ML-r2SCAN+rVV10 gives Ag2Rb13P5 in P-3m1, trigonal a distance to the next valence band of 0.001 eV.